Estimates, from a fitted model

For each compound: ML-estimated heat conductivity [W m⁻¹ K⁻¹]; ML-estimated compression modulus [GPa]; ML-estimated melting point [K]
cubic MgS₀.₃O₀.₇ (No. 225) 11 120 2386
Br₆Cs₃Tl 0.33 11.8 695
Ca₀.₂Sr₀.₈F₂ 3.6 73 1568
Na₀.₂K₀.₈F 3.6 34.4 1061
Cu₃NbS₂.₁₁Se₁.₈₉ 2.9 42.3 1338
Mg2Ge0.52Si0.48 4.1 54 1339
orthorhombic MgSi₀.₇₅Ge₀.₂₅N₂Yb₀.₀₂O₀.₀₃ (No. 33) 13 175 2046
Y1.85Ni0.15O3 5.7 152 2505
Sr₀.₂Ca₀.₈F₂ 4.3 79 1532
Ga₂Te₂.₂₉Se₀.₇₁ 1.8 35.1 1100
Te₀.₆Ti₀.₄O₂ 1.3 42.7 1133
Al3Ir 10 150 1780
Br₃O₂RhS 1.5 15.2 556
H₂O₃Zr 3.7 110 1260
Mn₂P₂Pr 4.6 82 1727
Nb₀.₈₇B₁.₆Si₀.₄ 44 247 2721
NiP₄Sn₃ 15 79 886
Ca₂HfO₄ 4.1 129 2586
CsI₀.₉F₀.₁ 0.72 13.2 868
Bi₂Rh₂Yb 10 100 1339
cubic GaRh₂Sm (No. 225) 21 135 1678
LaPdSi₅ 19 107 1437
Fe₂O₁₇Sr₆Ti₄ 3.3 162 1970
cubic Cr₀.₄₄CuS₄Sn₁.₅₆ (No. 227) 1.2 73 1128